# Surrogate-model predictions for materials that may not exist (not calculations)

ML-RPBE run on FeCu3 (space group Pm-3m, No. 221), (211) slab finished: H adsorption energy (RPBE) = -0.32 eV
ML-r2SCAN+rVV10 run on Ce4C2IBr4 (space group Cm, No. 8) finished: modulus of elasticity in shear = 16.6 GPa
an ML model of a dielectric-dependent hybrid + SOC run on β-AlIn0.25Ga0.75O3/β-Al1.5Ga0.5O3 on β-Al0.75Ga1.25O3(010) (remark: this method failed a lab check) finished: VBO (β-AlIn0.25Ga0.75O3 relative to β-Al1.5Ga0.5O3) = 0.07 eV
an ML model of a learned potential run on non-crystalline Mg0.2As0.21Se0.05S0.54 finished: ρ_mass = 2.90 g cm⁻³
ML-r2SCAN meta-GGA run on Ca3InNi2Ge8Pd6 (space group P-4m2, No. 115) finished: ρ(300 K) = 29.6 uOhm cm
ML-r2SCAN+rVV10 run on amorphous B41Si30Zn29 oxide (remark: a learned potential made the glass) finished: formation energy per atom = -2.45 eV per atom
ML-HSE06 hybrid DFT run on Zn6Si6O17(OH)2 (space group I222, No. 23) finished: estimated E_gap = 5.48 eV
ML-r2SCANh run on Na2Ga2As3 (space group P2_1/c, No. 14) (remark: without LO-TO splitting) finished: highest phonon wavenumber at q = 0 (without LO–TO splitting) = 281 cm-1
ML-r2SCAN with hybrid band edges run on 4H-SiC/amorphous Ti2Sc2O7 interface (remark: a learned potential made the glass; this method failed a lab check) finished: CBO (Ti2Sc2O7 relative to 4H-SiC) = -0.19 eV
ML-r2SCAN+rVV10 with HSE06 band edges run on YCu5(0001) [P6/mmm] contact on Mg2SiO4(010) [Pnma] (remark: this method failed a lab check) finished: Schottky barrier height for electrons = 2.38 eV
ML-r2SCAN meta-GGA run on BaZn7Cu8Pd42 (space group I4/mmm) finished: modulus of elasticity in shear = 45.6 GPa
ML-r2SCAN+rVV10 with HSE06 band edges run on AgInO2(01-12) [R-3m] covered by AlInAs2(112) [P-4m2] [zincblende (110)] finished: VBO (AlInAs2 relative to AgInO2) = 1.33 eV